Surrogate-model predictions

Q: What does ML-estimated DFT-HSE06 give for a defect pair of Sc at the Hf position and interstitial N (Sc(Hf)–N(i)) in m-HfO2?
A: The binding energy of the complex ((Sc(Hf)-N(i)) (q = +2) from Sc(Hf) (q = -1) + N(i) (q = +3), energy released on pairing) is 1.4 eV.

Task: estimate the ML-estimated DFT-HSE06 result for a defect pair of Mo at the Ga position and interstitial Cu (Mo(Ga)–Cu(i)) in wurtzite GaN.
Answer: binding energy of the complex (n-type limit, E_F = E_c, energy released on pairing) 0.98 eV

Task: estimate the ML-estimated DFT-HSE06 result for a defect pair of Nb at the Sc position and Zn at the Sc position (Nb(Sc)–Zn(Sc)) in C-type Sc2O3.
Answer: binding energy of the complex (E_F = E_v + E_g/2, energy released on pairing) 0.84 eV

Task: estimate the ML-DFT-HSE06 result for a defect pair of Cl at the O position and In at the Al position (Cl(O)–In(Al)) in alpha-Al2O3 (R-3c).
Answer: binding energy of the complex ((Cl(O)-In(Al)) (q = -1) from Cl(O) (q = +1) + In(Al) (q = -2), energy released on pairing) 1.83 eV

Task: estimate the ML-DFT-HSE06 result for a defect pair of Mn at the Mg position and interstitial N (Mn(Mg)–N(i)) in MgO (Fm-3m).
Answer: binding energy of the complex (n-type limit, E_F = E_c, energy released on pairing) 0.32 eV

Q: What does ML-predicted DFT-HSE06 give for Cl on Si's site next to N on Si's site in 4H-SiC (P63mc)?
A: The binding energy of the complex (neutral defects, energy released on pairing) is 1.68 eV.

Q: What does ML-estimated DFT-HSE06 give for a defect pair of Zn at the Y position and interstitial Li (Zn(Y)–Li(i)) in C-type Y2O3?
A: The binding energy of the complex (E_F = E_v + E_g/2, energy released on pairing) is 0.93 eV.

Q: What does ML-predicted DFT-HSE06 give for a defect pair of As at a substitutional site and interstitial Na (As(Si)–Na(i)) in c-Si?
A: The binding energy of the complex ((As(Si)-Na(i)) (q = +2) from As(Si) (q = +1) + Na(i) (q = +1), energy released on pairing) is -0.46 eV.

Q: What does ML-DFT-HSE06 give for a defect pair of Al at the Hf position and Be at the Zr position (Al(Hf)–Be(Zr)) in HfZrO4 (Pc) (modeled as an ordered alloy)?
A: The binding energy of the complex ((Al(Hf)-Be(Zr)) (q = -3) from Al(Hf) (q = -1) + Be(Zr) (q = -2), energy released on pairing) is 0.04 eV.

Task: estimate the estimated DFT-HSE06 result for a defect pair of Ag at the Zn position and Nb at the Zn position (Ag(Zn)–Nb(Zn)) in B4 ZnO.
Answer: binding energy of the complex (p-type limit, E_F = E_v, energy released on pairing) 0.1 eV

Task: estimate the ML-DFT-HSE06 result for C on N's site next to P on N's site in β-Si3N4 (P63/m).
Answer: binding energy of the complex ((C(N)-P(N)) (q = +1) from C(N) (q = +1) + P(N) (q = 0), energy released on pairing) 1.24 eV